A fitted model's guesses for possibly hypothetical materials.

According to ML-HSE06 + SOC, the junction between InAs$_{1-x}$Sb$_{x}$ (x = 0.0625) and AlAs$_{1-x}$Sb$_{x}$ (x = 0.1875) on a (001) GaAs substrate (remark: this method failed a lab check) has a CBO (AlAs$_{0.8125}$Sb$_{0.1875}$ relative to InAs$_{0.9375}$Sb$_{0.0625}$) of 0.7 eV. At the ML-HSE06 + SOC level, the junction between GaSb and InAs$_{1-x}$P$_{x}$ (x = 0.75) on a (001) InP substrate (remark: this method failed a lab check) shows a CBO (InAs$_{0.25}$P$_{0.75}$ relative to GaSb) of -0.7 eV. At the ML-HSE06 + SOC level, the junction between Zn$_{0.4375}$Mg$_{0.5625}$S$_{0.6875}$Te$_{0.3125}$ and Zn$_{x}$Mg$_{1-x}$Se (x = 0.6875) on a (001) GaAs substrate (remark: this method failed a lab check) shows a CBO (Zn$_{0.6875}$Mg$_{0.3125}$Se relative to Zn$_{0.4375}$Mg$_{0.5625}$S$_{0.6875}$Te$_{0.3125}$) of -0.2 eV. At the ML-HSE06 + SOC level, Al0.375Ga0.625N/Mg0.3125Zn0.6875O on Al0.5625Ga0.4375N(10−10) (remark: this method failed a lab check) shows a CBO (Mg$_{0.3125}$Zn$_{0.6875}$O relative to Al$_{0.375}$Ga$_{0.625}$N) of -0.4 eV. According to ML-HSE06 + SOC, the junction between In$_{0.125}$Al$_{0.5625}$Ga$_{0.3125}$N and GaN on a (0001) In$_{0.125}$Ga$_{0.875}$N substrate (remark: this method failed a lab check) has a CBO (GaN relative to In$_{0.125}$Al$_{0.5625}$Ga$_{0.3125}$N) of -0.3 eV. At the ML-HSE06 + SOC level, Al0.9375Ga0.0625As0.0625P0.9375/GaAs0.1875P0.8125 on Al0.5Ga0.5P(110) (remark: this method failed a lab check) shows a CBO (GaAs$_{0.1875}$P$_{0.8125}$ relative to Al$_{0.9375}$Ga$_{0.0625}$As$_{0.0625}$P$_{0.9375}$) of 0.5 eV. According to ML-HSE06 + SOC, the junction between Hg$_{0.6875}$Cd$_{0.0625}$Mg$_{0.25}$S$_{0.875}$Se$_{0.125}$ and In$_{0.625}$Ga$_{0.375}$As$_{0.5}$P$_{0.5}$ on a (110) AlP$_{0.375}$Sb$_{0.625}$ substrate (remark: this method failed a lab check) has a CBO (In$_{0.625}$Ga$_{0.375}$As$_{0.5}$P$_{0.5}$ relative to Hg$_{0.6875}$Cd$_{0.0625}$Mg$_{0.25}$S$_{0.875}$Se$_{0.125}$) of 0.4 eV. At the ML-HSE06 + SOC level, InAs0.125P0.875/In0.375Al0.625As0.125P0.875 on GaSb(001) (remark: this method failed a lab check) shows a CBO (In$_{0.375}$Al$_{0.625}$As$_{0.125}$P$_{0.875}$ relative to InAs$_{0.125}$P$_{0.875}$) of 0.4 eV. According to ML-HSE06 + SOC, the junction between Al$_{x}$Ga$_{1-x}$N (x = 0.0625) and In$_{0.125}$Al$_{0.125}$Ga$_{0.75}$N on a (0001) Al$_{0.5}$Ga$_{0.5}$N substrate (remark: this method failed a lab check) has a CBO (In$_{0.125}$Al$_{0.125}$Ga$_{0.75}$N relative to Al$_{0.0625}$Ga$_{0.9375}$N) of -0.3 eV. According to ML-HSE06 + SOC, the junction between Al$_{x}$Ga$_{1-x}$As (x = 0.75) and Zn$_{x}$Mg$_{1-x}$Se (x = 0.75) on a (001) InAs substrate (remark: this method failed a lab check) has a CBO (Zn$_{0.75}$Mg$_{0.25}$Se relative to Al$_{0.75}$Ga$_{0.25}$As) of -0.1 eV. According to ML-HSE06 + SOC, Cd0.0625Mg0.9375S/In0.375Al0.625P on InAs(001) (remark: this method failed a lab check) has a CBO (In$_{0.375}$Al$_{0.625}$P relative to Cd$_{0.0625}$Mg$_{0.9375}$S) of -0.6 eV. At the ML-HSE06 + SOC level, the junction between Al$_{0.5}$Ga$_{0.5}$As$_{0.8125}$Sb$_{0.1875}$ and ZnTe on a (001) GaSb substrate (remark: this method failed a lab check) shows a CBO (ZnTe relative to Al$_{0.5}$Ga$_{0.5}$As$_{0.8125}$Sb$_{0.1875}$) of 0.8 eV. According to ML-HSE06 + SOC, the junction between AlAs and Zn$_{x}$Cd$_{1-x}$Se (x = 0.9375) on a (001) Si$_{0.4375}$Ge$_{0.5625}$ substrate (remark: this method failed a lab check) has a CBO (Zn$_{0.9375}$Cd$_{0.0625}$Se relative to AlAs) of -0.1 eV. At the ML-HSE06 + SOC level, the junction between InAs$_{1-x}$Sb$_{x}$ (x = 0.125) and Al$_{0.3125}$Ga$_{0.6875}$As$_{0.0625}$Sb$_{0.9375}$ on a (001) Zn$_{0.625}$Cd$_{0.375}$Se substrate (remark: this method failed a lab check) shows a CBO (Al$_{0.3125}$Ga$_{0.6875}$As$_{0.0625}$Sb$_{0.9375}$ relative to InAs$_{0.875}$Sb$_{0.125}$) of 1.0 eV. According to ML-HSE06 + SOC, the junction between In$_{0.4375}$Al$_{0.5}$Ga$_{0.0625}$Sb and InAs on a (001) AlAs$_{0.125}$Sb$_{0.875}$ substrate (remark: this method failed a lab check) has a CBO (InAs relative to In$_{0.4375}$Al$_{0.5}$Ga$_{0.0625}$Sb) of -1.3 eV. According to ML-HSE06 + SOC, the junction between In$_{x}$Ga$_{1-x}$As (x = 0.4375) and In$_{0.375}$Al$_{0.125}$Ga$_{0.5}$As on a (001) InP substrate (remark: this method failed a lab check) has a CBO (In$_{0.375}$Al$_{0.125}$Ga$_{0.5}$As relative to In$_{0.4375}$Ga$_{0.5625}$As) of 0.2 eV. According to ML-HSE06 + SOC, the junction between In$_{x}$Ga$_{1-x}$As (x = 0.5) and Al$_{x}$Ga$_{1-x}$As (x = 0.6875) on a (001) GaAs substrate (remark: this method failed a lab check) has a CBO (Al$_{0.6875}$Ga$_{0.3125}$As relative to In$_{0.5}$Ga$_{0.5}$As) of 0.6 eV. According to ML-HSE06 + SOC, In0.6875Ga0.3125As/Al0.0625Ga0.9375As0.5Sb0.5 on GaAs(001) (remark: this method failed a lab check) has a CBO (Al$_{0.0625}$Ga$_{0.9375}$As$_{0.5}$Sb$_{0.5}$ relative to In$_{0.6875}$Ga$_{0.3125}$As) of 0.7 eV. At the ML-HSE06 + SOC level, GaAs/Al0.25Ga0.75As0.0625P0.9375 on Al0.9375Ga0.0625As(001) (remark: this method failed a lab check) shows a CBO (Al$_{0.25}$Ga$_{0.75}$As$_{0.0625}$P$_{0.9375}$ relative to GaAs) of 0.0 eV. According to ML-HSE06 + SOC, In0.375Al0.25Ga0.375As0.1875Sb0.8125/In0.6875Ga0.3125Sb on InP(110) (remark: this method failed a lab check) has a CBO (In$_{0.6875}$Ga$_{0.3125}$Sb relative to In$_{0.375}$Al$_{0.25}$Ga$_{0.375}$As$_{0.1875}$Sb$_{0.8125}$) of -0.3 eV. According to ML-HSE06 + SOC, the junction between Si$_{1-x}$Ge$_{x}$ (x = 0.625) and Si$_{1-x}$Ge$_{x}$ (x = 0.59375) on a (001) Si$_{0.15625}$Ge$_{0.84375}$ substrate (remark: this method failed a lab check) has a CBO (Si$_{0.40625}$Ge$_{0.59375}$ relative to Si$_{0.375}$Ge$_{0.625}$) of 0.0 eV. At the ML-HSE06 + SOC level, the junction between InAs$_{1-x}$P$_{x}$ (x = 0.8125) and In$_{0.375}$Al$_{0.25}$Ga$_{0.375}$As on a (001) InP substrate (remark: this method failed a lab check) shows a CBO (In$_{0.375}$Al$_{0.25}$Ga$_{0.375}$As relative to InAs$_{0.1875}$P$_{0.8125}$) of 0.1 eV. At the ML-HSE06 + SOC level, the junction between Cd$_{x}$Mg$_{1-x}$Te (x = 0.875) and Cd$_{x}$Mg$_{1-x}$Te (x = 0.75) on a (001) CdTe substrate (remark: this method failed a lab check) shows a CBO (Cd$_{0.75}$Mg$_{0.25}$Te relative to Cd$_{0.875}$Mg$_{0.125}$Te) of 0.1 eV. At the ML-HSE06 + SOC level, the junction between Hg$_{0.4375}$Mg$_{0.5625}$S$_{0.375}$Se$_{0.625}$ and Zn$_{0.375}$Cd$_{0.625}$S$_{0.875}$Te$_{0.125}$ on a (001) MgSe$_{0.875}$Te$_{0.125}$ substrate (remark: this method failed a lab check) shows a CBO (Zn$_{0.375}$Cd$_{0.625}$S$_{0.875}$Te$_{0.125}$ relative to Hg$_{0.4375}$Mg$_{0.5625}$S$_{0.375}$Se$_{0.625}$) of 0.3 eV. According to ML-HSE06 + SOC, the junction between GaAs$_{1-x}$Sb$_{x}$ (x = 0.4375) and Al$_{x}$Ga$_{1-x}$As (x = 0.25) on a (001) InP substrate (remark: this method failed a lab check) has a CBO (Al$_{0.25}$Ga$_{0.75}$As relative to GaAs$_{0.5625}$Sb$_{0.4375}$) of 0.0 eV. According to ML-HSE06 + SOC, the junction between In$_{x}$Ga$_{1-x}$As (x = 0.5) and GaAs$_{0.4375}$P$_{0.1875}$Sb$_{0.375}$ on a (001) InP substrate (remark: this method failed a lab check) has a CBO (GaAs$_{0.4375}$P$_{0.1875}$Sb$_{0.375}$ relative to In$_{0.5}$Ga$_{0.5}$As) of 0.4 eV. At the ML-HSE06 + SOC level, the junction between Zn$_{x}$Cd$_{1-x}$Se (x = 0.375) and Zn$_{x}$Mg$_{1-x}$Te (x = 0.875) on a (110) GaSb substrate (remark: this method failed a lab check) shows a CBO (Zn$_{0.875}$Mg$_{0.125}$Te relative to Zn$_{0.375}$Cd$_{0.625}$Se) of 1.3 eV. According to ML-HSE06 + SOC, In0.125Ga0.875As/In0.5Ga0.5P on GaAs(001) (remark: this method failed a lab check) has a CBO (In$_{0.5}$Ga$_{0.5}$P relative to In$_{0.125}$Ga$_{0.875}$As) of 0.3 eV. At the ML-HSE06 + SOC level, the junction between Si$_{1-x}$Ge$_{x}$ (x = 0.03125) and Si$_{1-x}$Ge$_{x}$ (x = 0.0625) on a (001) Si substrate (remark: this method failed a lab check) shows a CBO (Si$_{0.9375}$Ge$_{0.0625}$ relative to Si$_{0.96875}$Ge$_{0.03125}$) of 0.0 eV. According to ML-HSE06 + SOC, the junction between InP and Al$_{x}$Ga$_{1-x}$P (x = 0.1875) on a (001) AlAs$_{0.8125}$P$_{0.1875}$ substrate (remark: this method failed a lab check) has a CBO (Al$_{0.1875}$Ga$_{0.8125}$P relative to InP) of 0.2 eV. At the ML-HSE06 + SOC level, the junction between In$_{x}$Ga$_{1-x}$As (x = 0.1875) and In$_{0.5}$Al$_{0.5}$As$_{0.0625}$Sb$_{0.9375}$ on a (001) GaAs substrate (remark: this method failed a lab check) shows a CBO (In$_{0.5}$Al$_{0.5}$As$_{0.0625}$Sb$_{0.9375}$ relative to In$_{0.1875}$Ga$_{0.8125}$As) of 0.2 eV. According to ML-HSE06 + SOC, Si/In0.5625Ga0.4375P on Zn0.1875Mg0.8125S(001) (remark: this method failed a lab check) has a CBO (In$_{0.5625}$Ga$_{0.4375}$P relative to Si) of 0.6 eV.